Task: estimate the ML-r²SCAN+rVV10 with HSE06 band edges result for face-centered cubic Pd(100) on a rhombohedral Ba₃As₂O₈(0001) substrate (remark: this method failed a lab check).
Answer: electron injection barrier 3.12 eV

Q: What does ML-r2SCAN give for amorphous Ta72La28 oxide (remark: a learned potential made the glass)?
A: The static relative permittivity is 19.8.

Q: What does ML-r2SCAN give for a trigonal Bi18 Sc22 Se1 Te3(112̄0) slab in P3m1?
A: The DFT-r2SCAN adsorption energy of atomic fluorine is -2.90 eV.

Q: What does ML-r²SCAN+rVV10 with HSE06 band edges give for a niobium-for-tungsten substitution in hexagonal tungsten telluride (WTe₂) in P6₃/mmc (in the growth that favours it most) (remark: further charges may be stable)?
A: The formation energy (EF = Eg/2) is -0.15 eV.

Task: estimate the ML-r2SCAN result for monoclinic Cu3 Ge6 Ni1 Y3 in Cm.
Answer: incompressibility 103 GPa

Task: estimate the ML-r²SCAN+rVV10 result for the (001) surface of Ti5N2 in C2/c.
Answer: γ_surf 2.77 J/m2

Task: estimate the ML-r²SCAN+rVV10 result for amorphous 78TiO₂-22PbO (mol%) (remark: a learned potential made the glass).
Answer: tensile modulus 87 GPa

Task: estimate the ML-r2SCAN result for amorphous 76.5ZrO₂-23.5Al₂O₃ (mol%) (remark: a learned potential made the glass).
Answer: static relative permittivity 18.2